ML-DFT-r2SCAN predicts that SiO2/HfO2 (amorphous, oxide dipole layer with In/Tb = 75/25) (remark: a learned potential made the glass; this method failed a lab check; the HfO2 is largely crystalline) has a threshold shift of -0.207 V. ML-DFT-r2SCAN predicts that SiO2/HfO2 (amorphous, oxide dipole layer with Y/B = 75/25) (remark: a learned potential made the glass; this method failed a lab check; the HfO2 is largely crystalline) has a threshold shift of -0.312 V. ML-DFT-r2SCAN gives SiO2/HfO2 (amorphous, oxide dipole layer with P/Ga = 75/25) (remark: a learned potential made the glass; this method failed a lab check; the HfO2 is largely crystalline) a threshold shift of -0.298 V. ML-DFT-r2SCAN predicts that a-SiO2/SmO_x/a-HfO2 (3.6×10¹⁴ Sm atoms/cm² in the interlayer) (remark: a learned potential made the glass; this method failed a lab check; the HfO2 is largely crystalline) has a threshold shift of -0.492 V. ML-DFT-r2SCAN predicts that SiO2/HfO2 (amorphous, oxide dipole layer with Sn/Ta = 75/25) (remark: a learned potential made the glass; this method failed a lab check; the HfO2 is largely crystalline) has a threshold shift of -0.092 V. ML-DFT-r2SCAN gives SiO2/HfO2 (amorphous, oxide dipole layer with Ti/Ho = 75/25) (remark: a learned potential made the glass; this method failed a lab check; the HfO2 is largely crystalline) a threshold shift of -0.111 V. ML-DFT-r2SCAN predicts that amorphous SiO2/HfO2 with an oxide layer of 50% Ba and 50% W (remark: a learned potential made the glass; this method failed a lab check; the HfO2 is largely crystalline) has a threshold shift of -0.815 V. ML-DFT-r2SCAN predicts that amorphous SiO2/HfO2 with an oxide layer of 50% Ba and 50% Pm (remark: a learned potential made the glass; this method failed a lab check; the HfO2 is largely crystalline) has a threshold shift of -1.023 V. ML-DFT-r2SCAN gives SiO2/HfO2 (amorphous, oxide dipole layer with Pr/Zr = 75/25) (remark: a learned potential made the glass; this method failed a lab check; the HfO2 is largely crystalline) a threshold shift of -0.493 V. ML-DFT-r2SCAN predicts that SiO2/HfO2 (amorphous, oxide dipole layer with Li/Sc = 75/25) (remark: a learned potential made the glass; this method failed a lab check; the HfO2 is largely crystalline) has a threshold shift of -0.715 V. ML-DFT-r2SCAN gives SiO2/HfO2 (amorphous, oxide dipole layer with Cs/B = 75/25) (remark: a learned potential made the glass; this method failed a lab check; the HfO2 is largely crystalline) a threshold shift of -1.953 V. ML-DFT-r2SCAN gives SiO2/HfO2 (amorphous, oxide dipole layer with In/Ti = 75/25) (remark: a learned potential made the glass; this method failed a lab check; the HfO2 is largely crystalline) a threshold shift of -0.111 V. ML-DFT-r2SCAN gives SiO2/HfO2 (amorphous, oxide dipole layer with V/Pm = 75/25) (remark: a learned potential made the glass; this method failed a lab check; the HfO2 is largely crystalline) a threshold shift of -0.276 V. ML-DFT-r2SCAN gives SiO2/HfO2 (amorphous, oxide dipole layer with Ho/Mg = 75/25) (remark: a learned potential made the glass; this method failed a lab check; the HfO2 is largely crystalline) a threshold shift of -0.348 V. ML-DFT-r2SCAN predicts that SiO2/HfO2 (amorphous, oxide dipole layer with Sr/Tc = 50/50) (remark: a learned potential made the glass; this method failed a lab check; the HfO2 is largely crystalline) has a threshold shift of -0.732 V. ML-DFT-r2SCAN gives SiO2/HfO2 (amorphous, oxide dipole layer with Ba/Sn = 75/25) (remark: a learned potential made the glass; this method failed a lab check; the HfO2 is largely crystalline) a threshold shift of -1.099 V. ML-DFT-r2SCAN gives amorphous SiO2/HfO2 with an oxide layer of 75% Dy and 25% Lu (remark: a learned potential made the glass; this method failed a lab check; the HfO2 is largely crystalline) a threshold shift of -0.346 V. ML-DFT-r2SCAN predicts that amorphous SiO2/HfO2 with an oxide layer of 75% In and 25% Ga (remark: a learned potential made the glass; this method failed a lab check; the HfO2 is largely crystalline) has a threshold shift of -0.109 V. ML-DFT-r2SCAN predicts that SiO2/HfO2 (amorphous, oxide dipole layer with Ti/P = 75/25) (remark: a learned potential made the glass; this method failed a lab check; the HfO2 is largely crystalline) has a threshold shift of -0.207 V. ML-DFT-r2SCAN predicts that SiO2/HfO2 (amorphous, oxide dipole layer with B/W = 75/25) (remark: a learned potential made the glass; this method failed a lab check; the HfO2 is largely crystalline) has a threshold shift of -0.197 V. ML-DFT-r2SCAN gives SiO2/HfO2 (amorphous, oxide dipole layer with Ag/Tl = 50/50) (remark: a learned potential made the glass; this method failed a lab check; the HfO2 is largely crystalline) a threshold shift of -1.009 V. ML-DFT-r2SCAN predicts that SiO2/HfO2 (amorphous, oxide dipole layer with Nb/V = 50/50) (remark: a learned potential made the glass; this method failed a lab check; the HfO2 is largely crystalline) has a threshold shift of -0.267 V. ML-DFT-r2SCAN gives SiO2/HfO2 (amorphous, oxide dipole layer with V/Yb = 75/25) (remark: a learned potential made the glass; this method failed a lab check; the HfO2 is largely crystalline) a threshold shift of -0.154 V. ML-DFT-r2SCAN predicts that a-SiO2/UO_x/a-HfO2 (3.6×10¹⁴ U atoms/cm² in the interlayer) (remark: a learned potential made the glass; this method failed a lab check; the HfO2 is largely crystalline) has a threshold shift of -0.257 V.